| Compound | Space group | System | Functional | Remark | Result |
|---|---|---|---|---|---|
| Pnma Co2Si(001) on R-3c Fe2O3(01-12) | - | - | ML-r2SCAN+rVV10 with HSE06 band edges | this method failed a lab check | electron barrier 1.21 eV |
| Bi2Te2S | R-3m | Bi migration by the vacancy mechanism, charge: 3, path: the easiest | ML-r2SCAN+rVV10 on a learned potential's paths | - | migration barrier 1.37 eV |
| Cs2Rb6Pd | P-3m1 | - | ML-r2SCAN+rVV10 | - | predicted band gap 0.00 eV |
| Pd3Y2Zr | P4/mmm, no. 123 | - | ML-r²SCAN | - | bulk modulus 109 GPa |
| SrCa2O3 | C2/m | at 300 K | ML-r²SCAN | - | isotopically pure lattice thermal conductivity 7.7 W/(m K) |
| Co3Mn2Y2O11 | Pmna, no. 53 | - | ML-r2SCAN+U | - | predicted band gap 1.10 eV |
| non-crystalline Te66Ge30Cu4 | - | - | ML-r2SCAN+rVV10 | a learned potential made the glass | formation energy 0.07 eV/atom |
| PdMgO3 | R-3, no. 148 | - | ML-HSE | - | predicted band gap 3.26 eV |
| silver aluminium oxide (AgAlO2) | I-42d, no. 122 | point defect N(O) | ML-r2SCAN with HSE06 band edges | further charges may be stable | transition level above valence band (0/-1) 2.13 eV |
| Cs2HgO2 (101) [I4/mmm] deposited on In4Se3 (010) [Pnnm] | - | - | ML-r2SCAN+rVV10 with HSE06 band edges | - | valence offset (film less substrate) -1.64 eV |
| La0.5Bi0.5GaO3/KNbO3 on SrTiO3(001) | - | - | an ML model of a dielectric-dependent hybrid with spin–orbit coupling | this method failed a lab check | hole barrier from the first layer into the second 0.71 eV |
| ZrTe4 | P4/mcc, no. 124 | - | ML-PBEsol with spin–orbit coupling | - | phonon-limited resistivity at 300 K 69 μΩ cm |
| non-crystalline SiO2-B2O3-MgO-Al2O3 (23.4 mol% B2O3, 13 mol% MgO and 6.5 mol% Al2O3, balance SiO2) | - | - | ML-r²SCAN | a learned potential made the glass | static dielectric constant 4.44 |
| HgAg2SiTe2O2 | P2_1, no. 4 | - | ML-r2SCAN and r2SCAN+rVV10 | - | static dielectric constant 15.0 |
| SnMn2Cs3Cl9 | P-3m1, no. 164 | - | ML-r2SCAN+rVV10 | - | predicted band gap 2.77 eV |
| Pbcn W2C(010) on Fm-3m Pt(100) | - | - | ML-r2SCAN+rVV10 | this method failed a lab check | work of separation 5.47 J/m² |